Estimated by a model fitted to DFT

Compound & Space group & Case & Theory & Remark & Result \\
\hline
cuprite (Cu2O) & - & C on Cu's site next to Cl on O's site & ML-predicted HSE06 & - & pair binding energy for a Fermi level at mid-gap 1.23 eV \\
2H-WSe2 & - & B_W-Sr_W pair & ML-predicted HSE06 & - & binding energy (positive if they attract) (B_W(-1) + Sr_W(-1) → B_W–Sr_W(-2)) 1.21 eV \\
monoclinic HfO2 & - & extra, interstitial Ni atom beside a Ti atom occupying a Hf site & surrogate HSE06 & shallow levels aren't counted & 0/-1 level below the conduction band minimum 1.91 eV \\
3C-SiC & - & Ru_i^+4 & ML-estimated HSE06 & - & migration enthalpy 3.67 eV \\
zinc-blende SiGe & - & H on Si's site next to P on Ge's site, an ordered alloy & ML-predicted HSE06 & shallow levels aren't counted & thermodynamic 0/-1 level above the valence band 0.17 eV \\
rutile GeO2 & P42/mnm & complex of one La atom in place of a host Ge atom and Ti occupying one Ge site at nearest-neighbour separation & surrogate HSE06 & shallow levels aren't counted & transition level above valence band (0/-1) 0.92 eV \\
bulk 2H-MoS2 & - & complex of Hf substituting for Mo and P occupying one S site at nearest-neighbour separation & ML-estimated HSE06 & shallow levels aren't counted & E(0/-1) − E_VBM 0.24 eV \\
β-Si3N4 & - & substitutional B on the Si sublattice paired with a Fe atom at an interstitial site & ML-estimated HSE06 & - & reaction energy gain for B_Si(0) + Fe_i(+2) → B_Si–Fe_i(+2) 2.16 eV \\
cubic InP & F-43m & Mn_i defect with an extra Be atom between lattice sites as its nearest neighbour & surrogate HSE06 & - & binding energy for all-neutral constituents 0.7 eV \\
c-Si & - & Se at a substitutional site paired with vanadium at a substitutional site & surrogate hybrid DFT (HSE06) & shallow levels aren't counted & donor level (+/0) above E$_v$ 0.98 eV \\
ZnTe & - & Sb on interstitial sites carrying total charge +1, zinc-blende & surrogate HSE06 & - & long-range migration barrier 0.66 eV \\
Ge & Fd-3m & silver hopping via vacancies, diamond-cubic, on Ge's site, paired with a vacancy of Ge, charge +1 & ML-estimated HSE06 & - & diffusion barrier 1.06 eV \\